Estimates for ideal, clean interfaces

formula  theory  remark  work of separation [J/m²]
film of Nb3B4(001) on SrNb4O6(001)  ML-predicted r2SCAN+rVV10  -  2.06
film of NbAs(001) on CsBr(110)  ML-predicted r2SCAN+rVV10  this method failed a lab check: work of separation  0.8
film of YPt2(110) on Pt3Si(10-1)  ML-predicted r2SCAN+rVV10  -  3.99
film of CuAl2(110) on WSi2(101)  ML-predicted r2SCAN+rVV10  -  2.93
Pnma SrZnO2(001) on P4/nmm BiOCl(001)  ML-predicted r2SCAN+rVV10  -  0.47
film of Cu2CdSnS4(001) on NaCl(100)  ML-predicted r2SCAN+rVV10  -  0.35
film of Ru(10-10) on AlGaN2(100) [wurtzite (11-20)]  ML-predicted r2SCAN+rVV10  this method failed a lab check: work of separation  2.63
AgMg(110) on LiYF4(112) (scheelite structure)  ML-predicted r2SCAN+rVV10  this method failed a lab check: a work of adhesion's change between two substrates  0.52
film of ZrB2(0001) on Mo2C(010)  ML-predicted r2SCAN+rVV10  -  5.31
film of Mg(10-10) on CaHBr(001)  ML-predicted r2SCAN+rVV10  this method failed a lab check: work of separation  0.15
film of LaMg3(110) on TbMg(110)  ML-predicted r2SCAN+rVV10  -  1.8
film of GdNbO4(010) on MgH2(100)  ML-predicted r2SCAN+rVV10  -  0.94